Machine-learning estimates, not calculations

Crystal	Case	Theory	Remark	(0/+) thermodynamic transition level above the valence band edge [eV]
monoclinic hafnium oxide	pair made of a vanadium interstitial and a tin-for-hafnium substitution	estimated hybrid DFT (HSE06)	shallow levels aren't counted	3.88